Estimates for ideal, clean interfaces

1. La(111) on a B-type pentoxide-structured Ta₂O₅(100) substrate: estimated r²SCAN+rVV10 (remark: this method failed a lab check: a work of adhesion's change between two substrates) interfacial cleavage energy 1.7 J m⁻²
2. I4/mmm Pt₂Si(112)/Cmcm CrB(010) junction: estimated r²SCAN+rVV10 work of separation (WoS) 3.71 J m⁻²
3. P4̄2₁c Pd₄Se(100)/Fd3̄m TiW(111) [bcc (111)] junction: estimated r²SCAN+rVV10 work of separation (WoS) 5.53 J m⁻²
4. Cmcm KCuO₂(110)/P6₃/m Ba₄Ta₂O₉(0001) junction: estimated r²SCAN+rVV10 work of separation (WoS) 0.88 J m⁻²
5. Fd3̄m LiZn(111)/Pmn2₁ TaIrTe₄(001) junction: estimated r²SCAN+rVV10 work of separation (WoS) 0.78 J m⁻²
6. P-3m1 Ta2C(10-10) on P4/nmm ZrS(001): estimated r²SCAN+rVV10 work of separation (WoS) 2.83 J m⁻²
7. Fm-3m Co2FeAl(111) on Pm-3m LaPd3(111): estimated r²SCAN+rVV10 work of separation (WoS) 2.88 J m⁻²
8. P2₁3 PtAl(110)/F4̄3m SiGe(110) junction: estimated r²SCAN+rVV10 (remark: this method failed a lab check: work of separation) work of separation (WoS) 2.71 J m⁻²
9. P4₂/mnm CrO₂(101)/R3̄m CaCN₂(011̄2) junction: estimated r²SCAN+rVV10 (remark: this method failed a lab check: work of separation) work of separation (WoS) 1.13 J m⁻²
10. P4mm PbTiO3(100) on R-3m NaScO2(10-14): estimated r²SCAN+rVV10 work of separation (WoS) 1.2 J m⁻²
11. P4₂/nmc Nb₄O₅(100)/Fm3̄m ErAs(100) junction: estimated r²SCAN+rVV10 work of separation (WoS) 2.3 J m⁻²
12. Fm-3m CdF2(110) on F-43m BeTe(110): estimated r²SCAN+rVV10 work of separation (WoS) 1.69 J m⁻²
13. P6₃/mmc Ti₃Al(0001)/P6₃/mmc AlTi₄N₃(0001) junction: estimated r²SCAN+rVV10 work of separation (WoS) 4.88 J m⁻²
14. R3̄m LiPb(112̄0)/Cmc2₁ Zn₂PN₃(100) junction: estimated r²SCAN+rVV10 (remark: this method failed a lab check: work of separation) work of separation (WoS) 0.96 J m⁻²
15. Fm-3m RbBr(100) on Pm-3m SrTiO3(100): estimated r²SCAN+rVV10 work of separation (WoS) 0.43 J m⁻²
16. P6₃/mcm Sc₅Ge₃(101̄0)/P6₃/mmc Hf(101̄1) junction: estimated r²SCAN+rVV10 work of separation (WoS) 3.18 J m⁻²
17. Pm-3m TiRu(110) on Pa-3 PdSb2(111): estimated r²SCAN+rVV10 work of separation (WoS) 2.92 J m⁻²
18. P6/mmm NbB₂(101̄1)/P3̄m1 La₂O₃(011̄1) junction: estimated r²SCAN+rVV10 (remark: this method failed a lab check: work of separation) work of separation (WoS) 1.25 J m⁻²
19. P6̄2m TaN(101̄1)/Pnma LaFeO₃(100) junction: estimated r²SCAN+rVV10 (remark: this method failed a lab check: work of separation) work of separation (WoS) 2.45 J m⁻²
20. P3̄m1 Sc₂C(0001)/I4/mmm In(110) junction: estimated r²SCAN+rVV10 work of separation (WoS) 2.33 J m⁻²
21. TiN(001) on a ζ-Fe2N-structured W₂C(101) substrate: estimated r²SCAN+rVV10 (remark: this method has passed no lab check, and failed one on pairs that react) interfacial cleavage energy 3.05 J m⁻²
22. I-42m Cu2WS4(001) on P4/nmm BiOBr(001): estimated r²SCAN+rVV10 work of separation (WoS) 0.29 J m⁻²
23. Fm3̄m BaSe(100)/Cmcm InBr(010) junction: estimated r²SCAN+rVV10 work of separation (WoS) 0.48 J m⁻²
24. I4/mmm In(001)/I4̄2d CdGeAs₂(110) junction: estimated r²SCAN+rVV10 (remark: this method failed a lab check: work of separation) work of separation (WoS) 0.86 J m⁻²